Crystal	Method	Remark	Electron barrier from the first layer into the second [eV]
SrZrO3/CaHfO3 interface, (001) orientation, at the in-plane lattice constant of Sr0.5Ca0.5ZrO3	an ML model of a dielectric-dependent hybrid+SOC	this method failed a lab check	0.8
PbHfO3/BaSnO3 interface, (001) orientation, at the in-plane lattice constant of PbHf0.75Sn0.25O3	an ML model of a dielectric-dependent hybrid+SOC	this method failed a lab check	-1.7
SrSnO3/LaGa0.5In0.5O3 interface, (001) orientation, at the in-plane lattice constant of KTaO3	an ML model of a dielectric-dependent hybrid+SOC	this method failed a lab check	1.5
K0.5Ag0.5TaO3/AgNbO3 on LaAl0.75Lu0.25O3(001)	an ML model of a dielectric-dependent hybrid+SOC	this method failed a lab check	-0.7
LaAl0.5Sc0.5O3/KTa0.25Nb0.75O3 on LaGaO3(001)	an ML model of a dielectric-dependent hybrid+SOC	this method failed a lab check	-3.4
Sr0.5Pb0.5HfO3/BaSnO3 interface, (001) orientation, at the in-plane lattice constant of SrSnO3	an ML model of a dielectric-dependent hybrid+SOC	this method failed a lab check	-2.2
β-Al0.75In0.5Ga0.75O3/β-Al1.25In0.5Ga0.25O3 on β-Al1.5In0.5O3(−201)	an ML model of a dielectric-dependent hybrid+SOC	this method failed a lab check	0.4
K0.5Na0.5TaO3/NaNbO3 interface, (001) orientation, at the in-plane lattice constant of KTaO3	an ML model of a dielectric-dependent hybrid+SOC	this method failed a lab check	-0.5
Sr0.5Ca0.5TiO3/Sr0.5Pb0.5TiO3 on SrTiO3(001)	an ML model of a dielectric-dependent hybrid+SOC	this method failed a lab check	-0.1
LaScO3/KTaO3 interface, (001) orientation, at the in-plane lattice constant of CaZrO3	an ML model of a dielectric-dependent hybrid+SOC	this method failed a lab check	-2.6
YGa0.75Sc0.25O3/LaAl0.75Ga0.25O3 interface, (001) orientation, at the in-plane lattice constant of YGa0.75Sc0.25O3	an ML model of a dielectric-dependent hybrid+SOC	this method failed a lab check	-0.7
K0.5Ag0.5NbO3/PbHf0.5Ti0.5O3 interface, (001) orientation, at the in-plane lattice constant of YScO3	an ML model of a dielectric-dependent hybrid+SOC	this method failed a lab check	1.1